Estimates, from a fitted model

For each compound: ML-estimated formation enthalpy [eV/atom]; ML-estimated bulk modulus [GPa]; ML-estimated Debye temperature [kelvin]; ML-estimated elastic modulus [GPa]
strontium yttrium copper oxide Sr₂YCu₃O₇ | -2.16 118 444 169
lutetium germanide Lu₃Ge₄ | -0.77 91 284 135
samarium tantalum oxide SmTa₃O₉ | -3.30 169 449 229
NaCs₂Tl₃AuCl₉ | -1.37 17.3 125 18.4
TiGeO₄ | -2.60 215 675 262
BiS₀.₈₆Se₀.₁₄I | -0.39 23.9 135 30.6
Sr3Nd2Co2O9 | -2.76 118 393 148
LiH₂Cl₀.₂Br₀.₈O | -1.40 25.3 306 33.6
Tb2Zr2O7 (P21) | -3.86 164 519 230
H₅Pd₂ (C2/c) | 0.03 68 293 63
intermetallic ErCr₂ | 0.05 93 281 98
intermetallic Mo₀.₉Pd₃.₁ | -0.09 212 339 234
Pt(IO3)2 (P21) | -0.44 41.1 232 64
barium zinc platinum oxide BaZnPt₃O₈ | -1.25 96 280 98
cobalt tantalum oxide CoTa₄O₁₁ | -2.88 198 449 232
Na2MnO3 | -1.95 88 514 127